Estimated by a model fitted to DFT

formula  functional  remark  work of separation (WoS) [J/m²]
Hf5Si3(10-10) on GaAs(110)  ML-r²SCAN+rVV10  this method failed a lab check: work of separation  2.48
Sn(101) on Ca2SnO4(010)  ML-r²SCAN+rVV10  this method failed a lab check: work of separation  1.26
P6/mmm SrPd5(10-10) on P4/mbm Nb3B2(100)  ML-r²SCAN+rVV10  -  4.65
Hf(0001) on HfW2(110)  ML-r²SCAN+rVV10  -  4.71